ML-DFT (r2SCAN) predicts that the (100) surface of BaMgF4 (Cmc21) (from the bulk band edges) has an ionization energy of 7.54 eV.
ML-hybrid DFT (HSE06) gives the (001) surface of Sr2PtSi2O7 (P-421m) (from the bulk band edges) an ionization energy of 3.18 eV.
ML-DFT (r2SCAN) predicts that the (112) LiTb2GaH6F4 surface (P1, no. 1) (from the bulk band edges) (remark: 4f levels left out) has an ionization energy of 5.91 eV.
ML-DFT (r2SCAN) predicts that the (010) GaP2O2N3 surface (Pbam, no. 55) (from the bulk band edges) has an ionization energy of 7.72 eV.
ML-DFT (r2SCAN) gives the (11-2) KBCr2O8 surface (C2/m, no. 12) (from the bulk band edges) an ionization energy of 8.29 eV.
ML-DFT (r2SCAN) gives the (001) Ca(OH)F surface (P212121, no. 19) (from the bulk band edges) an ionization energy of 6.59 eV.
ML-hybrid DFT (HSE06) predicts that the (11-20) surface of MnWF6 (R-3) (from the bulk band edges) has an ionization energy of 6.90 eV.
ML-hybrid DFT (HSE06) gives the (110) LiCaSb surface (F-43m, no. 216) (from the bulk band edges) an ionization energy of 4.34 eV.
ML-DFT (r2SCAN) gives the (011) Li4C2S6·4H2O surface (P21/c, no. 14) (from the bulk band edges) an ionization energy of 5.53 eV.
ML-hybrid DFT (HSE06) gives the (213) TlV2O4 surface (I41/a, no. 88) (from the bulk band edges) an ionization energy of 5.14 eV.
ML-hybrid DFT (HSE06) gives the (100) surface of Nb9O21(PO4) (I-4) (from the bulk band edges) an ionization energy of 8.43 eV.
ML-DFT (r2SCAN) gives the (10-11) InAl7O12 surface (R-3, no. 148) (from the bulk band edges) an ionization energy of 7.40 eV.
ML-hybrid DFT (HSE06) predicts that the (100) surface of Ba3BCNCl2 (Pnma) (from the bulk band edges) has an ionization energy of 4.06 eV.
ML-hybrid DFT (HSE06) gives the (011) KCuS4 surface (P212121, no. 19) (from the bulk band edges) an ionization energy of 4.93 eV.
ML-r2SCAN+U predicts that the (01-12) surface of ZnVF6 (R-3) (from the bulk band edges) has an ionization energy of 8.21 eV.
ML-hybrid DFT (HSE06) predicts that a (100) slab of Ba2TiO4 (barium orthotitanate) (P21/m, no. 11) (from the bulk band edges) has an ionization energy of 5.37 eV.
ML-hybrid DFT (HSE06) predicts that a (110) slab of KH (potassium hydride) (Fm-3m, no. 225) (from the bulk band edges) has an ionization energy of 4.59 eV.
ML-hybrid DFT (HSE06) gives the (100) Zn2InPS2 surface (Imm2, no. 44) (from the bulk band edges) an ionization energy of 6.09 eV.
ML-hybrid DFT (HSE06) predicts that the (241) Mg3VS4 surface (Cmmm, no. 65) (from the bulk band edges) has an ionization energy of 4.92 eV.
ML-DFT (r2SCAN) predicts that the (102) surface of Ti2PtO6 (P41) (from the bulk band edges) has an ionization energy of 7.12 eV.
ML-DFT (r2SCAN) gives the (130) surface of SiC (Pbam) (from the bulk band edges) an ionization energy of 5.88 eV.
ML-hybrid DFT (HSE06) gives the (010) Sr2MgY2Ge3O12 surface (P-1, no. 2) (from the bulk band edges) an ionization energy of 7.50 eV.
ML-hybrid DFT (HSE06) predicts that the (51-3) surface of HgCdO2 (Cm) (from the bulk band edges) has an ionization energy of 6.26 eV.
ML-hybrid DFT (HSE06) gives the (001) surface of ZnCaSiS4 (P21/m) (from the bulk band edges) an ionization energy of 5.51 eV.
ML-r2SCAN+U gives the (101) Mg2BeO3 surface (Immm, no. 71) (from the bulk band edges) an ionization energy of 5.42 eV.
ML-hybrid DFT (HSE06) predicts that the (110) Rb2CuTaS4 surface (Fddd, no. 70) (from the bulk band edges) has an ionization energy of 5.38 eV.
ML-hybrid DFT (HSE06) gives the (210) surface of Cs3LaS3 (P213) (from the bulk band edges) an ionization energy of 4.05 eV.
ML-r2SCAN+rVV10 gives the (11-1) BaPbS2 surface (C2/c, no. 15) (from the bulk band edges) an ionization energy of 4.33 eV.
ML-DFT (r2SCAN) gives the (110) CaNiPb2W2O9 surface (Pbam, no. 55) (from the bulk band edges) an ionization energy of 4.53 eV.
ML-hybrid DFT (HSE06) predicts that the (001) NaNiZr2F11 surface (P-1, no. 2) (from the bulk band edges) has an ionization energy of 9.91 eV.
ML-DFT (r2SCAN) gives the (100) surface of Rb2MgH4 (Pnma) (from the bulk band edges) an ionization energy of 4.43 eV.
ML-hybrid DFT (HSE06) predicts that the (001) La3Al8CoTe6O36 surface (P-1, no. 2) (from the bulk band edges) has an ionization energy of 7.76 eV.